Rough figures, taken from calculations and perturbed at random

crystal  symmetry  system  theory  association energy for neutral defects (> 0 is attractive) [eV]
monoclinic HfO2  P21/c  Sn on Hf's site next to W on Hf's site  approximate HSE06  0.24